compound; symmetry; method; remark; estimated E_gap with SO coupling [eV]
Er₂RhGa₃; No. 8; ML-HSE06; 4f levels left out; 0.00